Surrogate-model predictions

{"compound": "P63/mmc Zr3Al3C5(0001) on P63/mmc Zr2InN(0001)", "method": "ML-r2SCAN+rVV10", "work of separation [J m-2]": 4.2}
{"compound": "P6_3/mmc TiSe (10-10)/P6_3/mmc Be (0001) interface", "method": "ML-r2SCAN+rVV10", "work of separation [J m-2]": 1.15}